compound, space group, method, effective mass of a hole (m*_h) [m_0]
Ba₃Sr₉NpGe₆O₂₇, C2/m, ML-r2SCAN, 21
C₁₄H₁₉N₂O₂, Cc, ML-r2SCAN+rVV10, 14
Ca8Ce7Mg2Ag14S31, C2/m, ML-r2SCAN, 1.6
ZnMnF5, C2/c, ML-r2SCAN+U, 3.0
Ca2Ge2Sb3P, C2, ML-r2SCAN, 0.3
Sr2PdZrO6, P21/c, ML-r2SCAN, 4
K₂BaAuBO₃, P6₃/mmc, ML-r2SCAN, 1.8
Y₈Sc₃In₃Cu₂O₂₃, P-1, ML-r2SCAN, 10